compound, method, remark, work of separation [J m-2]
cobalt(0001) on top of silica(101) (α-cristobalite structure), ML-r2SCAN+rVV10, this method failed a lab check, 0.3
titanium nitride (001) on top of lanthanum hexaboride (111) (calcium hexaboride structure), ML-r2SCAN+rVV10, this method failed a lab check, 1.2
Tl(0001) on RuO2(100) (rutile structure), ML-r2SCAN+rVV10, this method failed a lab check, 1.3
aluminum(111) on top of niobium disilicide (11−21) (C40 structure), ML-r2SCAN+rVV10, this method failed a lab check, 2.5
molybdenum(110) on top of titanium disilicide (010) (C49 structure), ML-r2SCAN+rVV10, this method failed a lab check, 4.3
bismuth(0001) on top of tantalum hemicarbide (01−11) (anti-CdI2 structure), ML-r2SCAN+rVV10, this method failed a lab check, 1.3
CuPd(110) on top of ruthenium dioxide (101) (rutile structure), ML-r2SCAN+rVV10, this method failed a lab check, 2.0
antimony(0001) on top of Hf-terminated strontium hafnate (010) (orthorhombic perovskite structure), ML-r2SCAN+rVV10, this method failed a lab check, 0.4
tantalum(110) on top of molybdenum monocarbide (10−10) (tungsten carbide structure), ML-r2SCAN+rVV10, this method failed a lab check, 6.0
silver(111) on top of molybdenum trioxide (100) (molybdite structure), ML-r2SCAN+rVV10, this method failed a lab check, 0.7
ruthenium(0001) on top of pentatitanium trisilicide (10−10) (Mn5Si3 structure), ML-r2SCAN+rVV10, this method failed a lab check, 5.0
CuAu(101) on top of alumina(11−20) (corundum structure), ML-r2SCAN+rVV10, this method failed a lab check, 1.0